Machine-learning estimates.

Crystal & Symmetry & System & Method & Remark & Result \\
\hline
TiN(001) on LiGaO2(010) (β-NaFeO2 structure) & - & - & ML-r2SCAN+rVV10 with HSE06 band edges & - & electron barrier 0.76 eV \\
molybdenum sulfoselenide (MoSeS) & P-3m1 & Br_Se defect & ML-DFT-HSE06 & further charges may be stable & transition level above valence band (+1/0) 0.94 eV \\
amorphous Zr0.7Sc0.3O1.59N0.18 on monolayer MoS2 & - & - & ML-r2SCAN with hybrid band edges & a learned potential made the glass; this method failed a lab check & electron barrier 1.99 eV \\
β-In₀.₅Ga₁.₅O₃/β-Ga₂O₃ heterojunction on a (−201) β-Al₀.₇₅Ga₁.₂₅O₃ substrate & - & - & an ML model of a dielectric-dependent hybrid + spin-orbit coupling & this method failed a lab check & hole barrier from the first layer into the second 0.37 eV \\
TiHfCa₂O₆ & P2₁/c & V_Ca defect & ML-r2SCAN with HSE06 band edges & further charges may be stable & transition level above valence band (0/-1) 1.02 eV \\
scandium orthotantalate (ScTaO₄) & P2/c & (010) slab & ML-DFT-r2SCAN & - & ionization potential 7.37 eV \\
Li8N2S & I41md & N on S's site, in the growth that favours it most & ML-r2SCAN with HSE06 band edges & further charges may be stable & formation energy with Fermi level in mid gap 1.16 eV \\
ordered Ga₀.₂Al₀.₈P & Imm2 & Mg_Al defect, at the chemical potential limit most favorable to the defect & ML-r2SCAN with HSE06 band edges & further charges may be stable & formation energy with Fermi level in mid gap 0.67 eV \\